Surrogate-model predictions

CoGa(110) (Pm-3m)/Ti8Se3(20-1) (C2/m) | ML-r2SCAN+rVV10 | interface separation energy: 3.7 J/m2
P21/m MoTe2(001) on P6/mmm ThIr5(10-10) | ML-r2SCAN+rVV10 | interface separation energy: 1.8 J/m2
P42/mnm RuO2(110) on P6/mmm YB2(10-11) | ML-r2SCAN+rVV10 | interface separation energy: 3.5 J/m2
C2/m CuAl(11-2) on F-43m ZrCoBi(110) | ML-r2SCAN+rVV10 (remark: this method failed a lab check: work of separation) | interface separation energy: 2.4 J/m2
RbDyO2(0001) (R-3m)/SrGa2Te4(010) (Cccm) | ML-r2SCAN+rVV10 | interface separation energy: 1.1 J/m2
ZnSiAs2(100) (I-42d)/KMgF3(100) (Pm-3m) | ML-r2SCAN+rVV10 | interface separation energy: 0.2 J/m2
Pt3Si(10-1) (C2/m)/LaAsTe(001) (Pnma) | ML-r2SCAN+rVV10 (remark: this method failed a lab check: work of separation) | interface separation energy: 1.8 J/m2
B13C2(01-12) (R-3m)/In(101) (I4/mmm) | ML-r2SCAN+rVV10 | interface separation energy: 2.2 J/m2
NiCl2(0001) (R-3m)/Cu2CdSnTe4(101) (I-42m) | ML-r2SCAN+rVV10 | interface separation energy: 0.2 J/m2
P63/mmc MoSe2(0001) on Fm-3m KH(100) | ML-r2SCAN+rVV10 | interface separation energy: 0.3 J/m2
Cmce Ga(001) on R-3m Sb2Te3(0001) | ML-r2SCAN+rVV10 (remark: this method failed a lab check: work of separation) | interface separation energy: 0.6 J/m2
CoGe2(201) (Cmce)/WS2(0001) (P63/mmc) | ML-r2SCAN+rVV10 (remark: this method failed a lab check: work of separation) | interface separation energy: 0.6 J/m2
CoPt(101) (P4/mmm)/Nb3Sn(100) (Pm-3n) | ML-r2SCAN+rVV10 | interface separation energy: 3.6 J/m2
WC(10-10) (P-6m2)/Nb5Se4(110) (I4/m) | ML-r2SCAN+rVV10 | interface separation energy: 2.1 J/m2
LiBr(100) (Fm-3m)/ThOS(001) (P4/nmm) | ML-r2SCAN+rVV10 | interface separation energy: 0.8 J/m2
Pm-3m HoTl(111) on Pm-3m PrCd(111) | ML-r2SCAN+rVV10 | interface separation energy: 2.4 J/m2
Ca(001)/wurtzite-type BeO(11−20) stack | ML-r2SCAN+rVV10 (remark: this method failed a lab check: a work of adhesion's change between two substrates) | work of interfacial separation per unit area: 0.5 J/m2
Cs(110) (Im-3m)/PdCoO2(01-12) (R-3m) | ML-r2SCAN+rVV10 | interface separation energy: 1.1 J/m2
HfMo2(110) (Fd-3m)/ZnTe(110) (F-43m) | ML-r2SCAN+rVV10 (remark: this method failed a lab check: work of separation) | interface separation energy: 2.3 J/m2
Pm-3m Sr3SnO(100) on C2/m BaBiO3(10-1) | ML-r2SCAN+rVV10 (remark: this method failed a lab check: work of separation) | interface separation energy: 2.8 J/m2
NdGa2(0001) (P6/mmm)/HoTl(100) (Pm-3m) | ML-r2SCAN+rVV10 | interface separation energy: 2.6 J/m2
P213 ZrOS(100) on Fm-3m BaO(100) | ML-r2SCAN+rVV10 | interface separation energy: 2 J/m2
Hf2Si(001) (I4/mcm)/TiO(20-1) (C2/m) | ML-r2SCAN+rVV10 | interface separation energy: 3.3 J/m2
TiAl(110) (P4/mmm)/MgSiAs2(101) (I-42d) | ML-r2SCAN+rVV10 (remark: this method failed a lab check: work of separation) | interface separation energy: 1.8 J/m2
ScPt(110) (Pm-3m)/MnPt(101) (P4/mmm) | ML-r2SCAN+rVV10 | interface separation energy: 3 J/m2
Ca(001) on BeO(10−10) (wurtzite structure) | ML-r2SCAN+rVV10 (remark: this method failed a lab check: a work of adhesion's change between two substrates) | work of interfacial separation per unit area: 0.5 J/m2
Ir2P(111) (Fm-3m)/BAs(110) (F-43m) | ML-r2SCAN+rVV10 (remark: this method failed a lab check: work of separation) | interface separation energy: 2.8 J/m2
CaMg2Bi2(10-11) (P-3m1)/SrMg2Sb2(10-11) (P-3m1) | ML-r2SCAN+rVV10 | interface separation energy: 1 J/m2
Nb2B3(010) (Cmcm)/PtGe2(101) (Pnnm) | ML-r2SCAN+rVV10 | interface separation energy: 3.6 J/m2
Sb(0001)/anti-CdI2-type Nb2C(01−12) stack | ML-r2SCAN+rVV10 (remark: this method has passed no lab check, and failed one on pairs that react) | work of interfacial separation per unit area: 2.2 J/m2
PdTe(0001) (P63/mmc)/Ag2GeS3(100) (Cmc21) | ML-r2SCAN+rVV10 (remark: this method failed a lab check: work of separation) | interface separation energy: 0.7 J/m2
Im-3m V(100) on P63/mmc Ti2GaC(0001) | ML-r2SCAN+rVV10 | interface separation energy: 3.8 J/m2